- AlLaTeO₆ (P3̄1c), substitutional Ge on the Al site: ML-DD-RSH-CAM (remark: further charges may be stable) donor level (+/0) above E_v 5.9 eV
- MgLiAsO₄ (I4̄), missing O atom: ML-DD-RSH-CAM (remark: further charges may be stable) donor level (+/0) above E_v 4.0 eV
- Zr₃La₄O₁₂ (P1), substitutional Co on the Zr site: ML-DD-RSH-CAM (remark: further charges may be stable) donor level (+/0) above E_v 1.4 eV
- IrSi5P3 (P1), interstitial P: ML-HSE06 (remark: further charges may be stable) donor level (+/0) above E_v 0.7 eV
- AuSrSF (Cmme), missing S atom: ML-DD-RSH-CAM (remark: further charges may be stable) donor level (+/0) above E_v 0.3 eV
- C₁₁H₁₅Cl₆NO₃ (P2₁), H self-interstitial: ML-r2SCAN with HSE06 band edges (remark: further charges may be stable) donor level (+/0) above E_v 2.5 eV
- C8H30N4O12P4 (P-1), O vacancy: ML-HSE06 (remark: further charges may be stable) donor level (+/0) above E_v 2.5 eV
- HfBa₂O₄ (I4/mmm), substitutional K on the Ba site: ML-HSE06 (remark: further charges may be stable) donor level (+/0) above E_v 0.5 eV